Properties predicted by machine learning for real and hypothetical materials

PtAg2As (space group P4/mmm); ML-HSE06 hybrid DFT; predicted band gap 0.0 eV